Surrogate-model predictions

| Crystal | Space group | System | Theory | Remark | Result |
|---|---|---|---|---|---|
| HfSiO4 | I41/amd | interstitial H atom and substitutional Be on the Si site side by side | ML-predicted HSE06 | shallow levels aren't counted | thermodynamic 0/-1 level above the valence band 1.19 eV |
| diamond cubic Si | Fd-3m | Be_Si-Sb_Si complex | ML-HSE06 | - | neutral complex dissociation energy 2.28 eV |